| Crystal | Symmetry | System | Theory | Remark | Result |
|---|---|---|---|---|---|
| In0.125Al0.375Ga0.5P/AlAs0.8125P0.1875 on GaP(001) | - | - | ML-HSE06+SOC | this method failed a lab check | hole barrier from the first layer into the second -0.16 eV |
| Br₃F₅ | Cm | - | ML-hybrid DFT (HSE06) | - | predicted band gap 3.07 eV |
| Pd(001) bonded to CoSi₂(110) | - | - | ML-r²SCAN+rVV10 | this method failed a lab check | work of separation 4.39 J/m² |
| ordered In₀.₅Ga₀.₅P | P-4m2 | substitutional Sr impurity at the Ga site (Sr_{Ga}) | ML-DD-RSH-CAM | further charges may be stable | transition level above valence band (+1/0) 0.07 eV |
| KHfS₂F | P2₁/m | substitutional Al impurity at the Hf site (Al_{Hf}) | ML-hybrid DFT (HSE06) | further charges may be stable | transition level above valence band (0/-1) 0.86 eV |
| Ba₆SrMg₅ | Immm | - | ML-DFT (r2SCAN) | without LO-TO splitting | highest zone-center phonon frequency 175 cm-1 |
| CaThTi₄C₂ (10-14) surface | R-3m | - | ML-DFT (r2SCAN) | - | surface energy 1.34 J/m2 |
| YZn₃AgPoTe₄ | C2/c | - | ML-r²SCAN+rVV10, quasi-harmonic to first order | - | mean linear thermal expansion at 300 K by r2SCAN 9.3 10⁻⁶/K |
| Ca₄MgTe₅ | R-3m | - | ML-r²SCAN+rVV10 | - | shear modulus 27.2 GPa |
| La₂Cr₃ (010) surface | Cmce | - | ML-DFT (r2SCAN) | - | work function 2.72 eV |
| Li2Mo2O7 | C2/m | (11-1) surface | ML-DFT (r2SCAN) | - | surface energy 0.30 J/m2 |
| a-HfZrAlSiOxNy (Hf:Zr:Al:Si = 31:31:25:13, O:N = 88:12) | - | - | ML-r²SCAN+rVV10 | a learned potential made the glass | density 6.03 g/cm³ |